Rough figures, taken from calculations and perturbed at random.

Our approximate r2SCAN (VASP, relaxed) estimate of the shift in the Schottky barrier for electrons for the As_Si defect at film site 8 of Si/a-Ti0.50Si0.50 interface sample 1 (coordination environment: 7 Ti, 1 Si) is 0.04 eV.
Turning to tetragonal NbP(001) on cubic Ge(111) (remark: this method failed a lab check: a barrier's change between two metals on one substrate), the approximate r2SCAN+rVV10 with HSE06 band edges Schottky barrier height for electrons amounts to 0.39 eV.
With approximate r2SCAN, the work of separation with slabs frozen at the interface geometry for crystalline MoPd on a-HfSiO4 (remark: a learned potential made the glass) is 1.67 J/m².
For tantalum in ruthenium at 850 K, the Gibbs energy of GB segregation expected from approximate r2SCAN is -0.23 eV.
Based on approximate r2SCAN, the transition level ε(-1/-3) measured from the VBM for a defect pair of Si-site Al and interstitial O in 4H-silicon carbide is estimated at 2.46 eV.
With exchange and correlation described by approximate r2SCAN, the lowest obtained energy ΔE_min at 4.52 Å defect spacing and charge -2, measured from the closest-pair configuration for a vacancy of Hf next to a vacancy of O in monoclinic HfO2 (P21/c) is about 1.7 eV.
The approximate r2SCAN result for the (0 0 1) in-plane migration barrier of Ge migration by the interstitial mechanism in AlN (P63mc, wurtzite, charge +4) (remark: In r2SCAN a form with the displaced host atom further from the guest, or the host further rearranged, lies up to 0.5 eV below the lowest compact form) is about 2.4 eV.
Within approximate r2SCAN, the highest transition-state energy among solute hops for migration of the In_{Ti}–V_{Ti} pair in titanium dioxide (P42/mnm, tetragonal, rutile, -5 charge state) (remark: The guest and the vacancy have formal charges of one sign, so they may repel, and be kept together only by the definition) comes to 1.90 eV.
The approximate r2SCAN number for the E_f^vac of Au migration by the vacancy mechanism in Nb (Im-3m, bcc, on Nb's site, paired with a vacancy of Nb) is 2.40 eV.
The interfacial segregation energy relative to bulk Si0.75Ge0.25 for Sb in place of Ge or Si at the interface of Si0.75Ge0.25 on Si(001) (1.69×10¹⁴ per cm²) (remark: the alloy is an ordered stand-in), according to approximate HSE06, is 0.2 eV.
The transition level ε(0/-2) measured from the VBM that approximate HSE06 assigns to a defect pair of Zr-site Y and interstitial H in monoclinic zirconium dioxide is 4.3 eV.
The approximate PBE0 number for the transition level ε(+2/0) measured from the VBM of an O-site vacancy in tetragonal germania is about 4.3 eV.
The metastable transition level ε(-1/-2) measured from the VBM that approximate r2SCAN assigns to a defect pair of an O-site vacancy and an O-site vacancy in HZO (Pc, monoclinic, atomically ordered alloy) is 4.4 eV.
Evaluating the segregation energy E_seg from the bulk for Si-site B at the junction of amorphous Hf0.50Si0.50 with Si (sample no. 3, layer 1, site no. 2, local environment: 3 Hf, 3 Si) with approximate r2SCAN (VASP, unrelaxed, spin orbit: False) gives -1.6 eV.
What does approximate r2SCAN give for the pair binding energy (positive if bound) for (N_{O}-N_{O}) (q = +2) formed from N_{O} (q = +1) + N_{O} (q = +1) of a defect pair of O-site N and O-site N in α-aluminum oxide? about 2.33 eV.
